Within ML-r²SCAN+rVV10, amorphous 81.7CaO-10.7Y2O3-7.7Al2O3 (mol%) (remark: a learned potential made the glass) is found to have a per-atom formation energy of -3.24 eV atom⁻¹.
triclinic Al31MnO48 [P1, #1] was studied in ML-r²SCAN+U (remark: without LO-TO splitting), where its ω_max(Γ) equals 878 1/cm.